Machine-learning estimates, not calculations

Co2FeAl(110)/ZrMo2(110) | estimated r²SCAN+rVV10 | work of separation: 4.17 J/m²
Cd(0001) in contact with Si-terminated W5Si3(110) | estimated r²SCAN+rVV10 (remark: this method has passed no lab check, and failed one on pairs that react) | work of separation: 1.37 J/m²
Gd2BiO2(001)/AlInP2(112) [zincblende (110)] | estimated r²SCAN+rVV10 (remark: this method failed a lab check: work of separation) | work of separation: 1.87 J/m²
Cr(110)/Hf3Ge2(100) | estimated r²SCAN+rVV10 | work of separation: 3.37 J/m²
NbRh3(100)/LaPb3(100) | estimated r²SCAN+rVV10 | work of separation: 3.04 J/m²
CaCd2Sb2(0001)/AgI(111)A | estimated r²SCAN+rVV10 | work of separation: 0.6 J/m²
TaMoN(001)/LaRh(010) | estimated r²SCAN+rVV10 | work of separation: 1.41 J/m²
I4/mcm Cr5B3(101) on Im-3m W(110) | estimated r²SCAN+rVV10 | work of separation: 5.82 J/m²
Fd-3m Si(100) on Pnma Ca2GeO4(010) | estimated r²SCAN+rVV10 | work of separation: 1.84 J/m²
InGaO3(10-12)/ScPtSb(110) | estimated r²SCAN+rVV10 | work of separation: 1.56 J/m²
CuGaSe2(110)/Ga2Se3(010) | estimated r²SCAN+rVV10 | work of separation: 1.14 J/m²
C2/m Pt3Si(11-1) on P63/mmc MnAs(10-10) | estimated r²SCAN+rVV10 | work of separation: 2.29 J/m²
CuAu3(110)/YNiBi(110) | estimated r²SCAN+rVV10 (remark: this method failed a lab check: work of separation) | work of separation: 2.25 J/m²
CuAu(101) in contact with MoSi2(001) | estimated r²SCAN+rVV10 (remark: this method has passed no lab check, and failed one on pairs that react) | work of separation: 2.8 J/m²
Th(111)/AuSn(0001) | estimated r²SCAN+rVV10 | work of separation: 2.99 J/m²
I4/mmm Pt2Si(101) on Fm-3m K2O(111) | estimated r²SCAN+rVV10 (remark: this method failed a lab check: work of separation) | work of separation: 0.74 J/m²